tetragonal FeIr5Al6 (P4/nbm) by ML-DFT (r2SCAN) -> log moment slope with log volume 6.73
Ti2CuGaAl2 (P-6m2) by ML-DFT (r2SCAN) -> log moment slope with log volume 3.50
rhombohedral Bi2MgVO6 (R3) by ML-DFT (r2SCAN) -> log moment slope with log volume 0.33
Al4Ni18HgGe6Au3 (Fm-3m) by ML-DFT (r2SCAN) -> log moment slope with log volume 4.58
monoclinic BaNiN3 (C2/m) by ML-DFT (r2SCAN) -> log moment slope with log volume 0.83
tetragonal Sc2Cr3In2Cu3 (P4/mbm) by ML-DFT (r2SCAN) -> log moment slope with log volume 0.67
orthorhombic Fe2CrTeO8 (Cmmm) by ML-DFT (r2SCAN) -> log moment slope with log volume 0.22
Ca2Ir2Zn (Immm) by ML-DFT (r2SCAN) -> log moment slope with log volume 3.49
tetragonal CoAlGe (P4/nmm) by ML-DFT (r2SCAN) -> log moment slope with log volume 3.08
MgGaMoO4 (Imma) by ML-r2SCAN+U -> log moment slope with log volume 0.25
tetragonal Ca2FeIrB2 (P-4m2) by ML-r2SCAN+rVV10 -> log moment slope with log volume 0.78
tetragonal Zr4CoSi3 (P4/mmm) by ML-DFT (r2SCAN) -> log moment slope with log volume 1.94
tetragonal Cs2RuF6 (P4_2/mnm) by ML-DFT (r2SCAN) -> log moment slope with log volume 0.02
rhombohedral Mn2V12Ga3Co (R3m) by ML-DFT (r2SCAN) -> log moment slope with log volume 4.23
rhombohedral La6CeAl18Mo3Os2 (R3m) by ML-DFT (r2SCAN) -> log moment slope with log volume 3.26
PbCo2Sb2O8 (Cm) by ML-r2SCAN+U -> log moment slope with log volume 0.05
monoclinic WCrTeO6 (C2/c) by ML-r2SCAN+U -> log moment slope with log volume 0.18
cubic ScCo4Zn (F-43m) by ML-DFT (r2SCAN) -> log moment slope with log volume 0.89
monoclinic Mn6CoIr (C2) by ML-DFT (r2SCAN) -> log moment slope with log volume 0.76
tetragonal YNiPd6 (P4/mmm) by ML-DFT (r2SCAN) -> log moment slope with log volume 0.78
PrCo2Bi2 (I4/mmm) by ML-DFT (r2SCAN) (remark: 4f moments left out) -> log moment slope with log volume 1.04
orthorhombic CaVO3 (Pnma) by ML-r2SCAN+U -> log moment slope with log volume 0.67
hexagonal Ti2Al2Cr (P6_3/mmc) by ML-DFT (r2SCAN) -> log moment slope with log volume 4.02
tetragonal EuAl2Si2 (I4/mmm) by ML-DFT (r2SCAN) -> log moment slope with log volume 0.05